{"compound": "AlTaO4", "space_group": "C2/m", "system": "Rh on Al's site", "method": "ML-HSE06 hybrid DFT", "remark": "further charges may be stable", "transition level above valence band (+1/0) [eV]": 1.75}
{"compound": "ordered Mg0.25Zn0.75Se", "space_group": "P-4m2, No. 115", "system": "vanadium dopant on a Zn site", "method": "ML-DD-RSH-CAM", "remark": "further charges may be stable", "transition level above valence band (+1/0) [eV]": 1.56}
{"compound": "Ga(IO3)3", "space_group": "P63, No. 173", "system": "N dopant on an O site", "method": "ML-HSE06 hybrid DFT", "remark": "further charges may be stable", "transition level above valence band (+1/0) [eV]": 1.65}
{"compound": "AgLi2AsS4", "space_group": "I-42m, No. 121", "system": "Mo dopant on an As site", "method": "ML-r2SCAN with HSE06 band edges", "remark": "further charges may be stable", "transition level above valence band (+1/0) [eV]": 1.43}
{"compound": "TiPoO4", "space_group": "I212121, No. 24", "system": "O-on-Ti antisite", "method": "ML-HSE06 hybrid DFT", "remark": "further charges may be stable", "transition level above valence band (+1/0) [eV]": 1.10}
{"compound": "Ba2OTe", "space_group": "P4/nmm, No. 129", "system": "Y dopant on a Ba site", "method": "ML-r2SCAN+rVV10 with HSE06 band edges", "remark": "further charges may be stable", "transition level above valence band (+1/0) [eV]": 2.60}
{"compound": "SrSi7P10", "space_group": "P1, No. 1", "system": "H interstitial defect", "method": "ML-HSE06 hybrid DFT", "remark": "further charges may be stable", "transition level above valence band (+1/0) [eV]": 1.34}
{"compound": "KNaTcBr6", "space_group": "P-31c", "system": "interstitial H", "method": "ML-DD-RSH-CAM", "remark": "further charges may be stable", "transition level above valence band (+1/0) [eV]": 2.43}
{"compound": "Hf2ON2", "space_group": "I4/mmm, No. 139", "system": "O-on-N antisite", "method": "ML-HSE06 hybrid DFT", "remark": "further charges may be stable", "transition level above valence band (+1/0) [eV]": 3.02}
{"compound": "GeSbTe", "space_group": "Pnna, No. 52", "system": "Ge self-interstitial", "method": "ML-r2SCAN+rVV10 with HSE06 band edges", "remark": "further charges may be stable", "transition level above valence band (+1/0) [eV]": 0.71}
{"compound": "ekanite (Ca2ThSi8O20)", "system": "Ta dopant on a Th site", "method": "ML-r2SCAN with HSE06 band edges", "remark": "further charges may be stable", "transition level above valence band (+1/0) [eV]": 3.79}
{"compound": "Cu2MgHfTe3S", "space_group": "Cmm2, No. 35", "system": "Te vacancy", "method": "ML-DD-RSH-CAM", "remark": "further charges may be stable", "transition level above valence band (+1/0) [eV]": 0.91}
{"compound": "K3LiCe2S6", "space_group": "Pm-3m, No. 221", "system": "Sc dopant on a Li site", "method": "ML-r2SCAN+rVV10 with HSE06 band edges", "remark": "further charges may be stable", "transition level above valence band (+1/0) [eV]": 2.07}
{"compound": "SrMgF4", "space_group": "Cmc21", "system": "Zr on F's site", "method": "ML-HSE06 hybrid DFT", "remark": "further charges may be stable", "transition level above valence band (+1/0) [eV]": 6.43}
{"compound": "AcRe2O8Br", "space_group": "C2/m, No. 12", "system": "O vacancy", "method": "ML-DD-RSH-CAM", "remark": "further charges may be stable", "transition level above valence band (+1/0) [eV]": 3.75}
{"compound": "CaAlF5", "space_group": "Immm, No. 71", "system": "Ca vacancy", "method": "ML-DD-RSH-CAM", "remark": "further charges may be stable", "transition level above valence band (+1/0) [eV]": 2.63}
{"compound": "GeSe2", "space_group": "Fdd2, No. 43", "system": "I dopant on a Se site", "method": "ML-HSE06 hybrid DFT", "remark": "further charges may be stable", "transition level above valence band (+1/0) [eV]": 1.48}
{"compound": "Cs10Ca2Cd3O10", "space_group": "Pbcn, No. 60", "system": "O vacancy", "method": "ML-HSE06 hybrid DFT", "remark": "further charges may be stable", "transition level above valence band (+1/0) [eV]": 2.20}
{"compound": "ordered Mg0.5Cd0.5Se", "space_group": "P3m1, No. 156", "system": "Tm dopant on a Cd site", "method": "ML-HSE06 hybrid DFT", "remark": "further charges may be stable; 4f levels left out", "transition level above valence band (+1/0) [eV]": 2.32}
{"compound": "KGd3O2NI3", "space_group": "Fmmm, No. 69", "system": "C dopant on a N site", "method": "ML-DD-RSH-CAM", "remark": "further charges may be stable", "transition level above valence band (+1/0) [eV]": 1.59}
{"compound": "LiAgAt2", "space_group": "P-421m", "system": "interstitial At", "method": "ML-r2SCAN with HSE06 band edges", "remark": "further charges may be stable", "transition level above valence band (+1/0) [eV]": 0.76}
{"compound": "RbAgS", "space_group": "I4/mmm, No. 139", "system": "Ba dopant on a Rb site", "method": "ML-HSE06 hybrid DFT", "remark": "further charges may be stable", "transition level above valence band (+1/0) [eV]": 2.61}
{"compound": "C16H6O8Pb2", "space_group": "C2/m, No. 12", "system": "Cl dopant on an O site", "method": "ML-r2SCAN+rVV10 with HSE06 band edges", "remark": "further charges may be stable", "transition level above valence band (+1/0) [eV]": 2.13}
{"compound": "Ag2GeS3", "space_group": "Cmc21, No. 36", "system": "Al dopant on a Ge site", "method": "ML-DD-RSH-CAM", "remark": "further charges may be stable", "transition level above valence band (+1/0) [eV]": 0.10}